Predictions of a model fitted to DFT for known or invented materials (not simulated directly).

silver antimony disulfide (AgSbS<sub>2</sub>) (C2/c), (110)-oriented surface
functional: ML-r²SCAN+rVV10
estimated band gap at the surface: 1.66 eV

nickel(II) dichromate (NiCr<sub>2</sub>O<sub>7</sub>) (C2/c), (11-1)-oriented surface
functional: ML-r²SCAN+U
estimated band gap at the surface: 2.03 eV